| Formula | Symmetry | System | Functional | Remark | Result |
|---|---|---|---|---|---|
| ZnP2O6 | C2/c | Fe_{Zn}, at the chemical potential limit most favorable to the defect | ML-r2SCAN with HSE06 band edges | further charges may be stable | formation energy (charge -1, Fermi level at VBM) 6.09 eV |
| YTcOSi2 | I-4m2 | - | ML-r2SCAN | - | density 5.62 g/cm3 |